Estimated by a model fitted to DFT

tetragonal Ta2Se(001) grown on orthorhombic NiGe(001) was studied in surrogate r2SCAN+rVV10, where its work of separation equals 0.7 J/m².

cubic YZn(100) grown on hexagonal Tm(10-11) was studied in surrogate r2SCAN+rVV10, where its work of separation equals 2.6 J/m².

P6/mmm ThNi2(10-11) on Fm-3m NaCl(110) was studied in surrogate r2SCAN+rVV10 (remark: this method failed a lab check: work of separation), where its work of separation equals 0.7 J/m².

orthorhombic Cu2CdSiS4(110) grown on hexagonal MnTe(10-12) was studied in surrogate r2SCAN+rVV10, where its work of separation equals 0.5 J/m².

hexagonal MoN(11-20) grown on cubic PrH2(110) was studied in surrogate r2SCAN+rVV10, where its work of separation equals 2.5 J/m².

P21/m ZrTe3(001) on P-3m1 MgBe2N2(0001) was studied in surrogate r2SCAN+rVV10 (remark: this method failed a lab check: work of separation), where its work of separation equals 0.3 J/m².

Within surrogate r2SCAN+rVV10, hexagonal TiB2(0001) grown on cubic Cu3TaS4(110) (remark: this method failed a lab check: work of separation) is found to have a work of separation of 2.8 J/m².

cubic YNi2(100) grown on cubic Pb(100) was studied in surrogate r2SCAN+rVV10, where its work of separation equals 2.1 J/m².

Within surrogate r2SCAN+rVV10, cubic LaS(100) grown on tetragonal ZnIn2Se4(001) (remark: this method failed a lab check: work of separation) is found to have a work of separation of 1.7 J/m².

cubic BN(110) grown on tetragonal ZnAl2Te4(100) was studied in surrogate r2SCAN+rVV10, where its work of separation equals 0.2 J/m².

Within surrogate r2SCAN+rVV10, cubic ErMg(111) grown on monoclinic Nb2Se(001) is found to have a work of separation of 1.9 J/m².

Within surrogate r2SCAN+rVV10, cubic BaSe(100) grown on tetragonal NiF2(100) is found to have a work of separation of 0.7 J/m².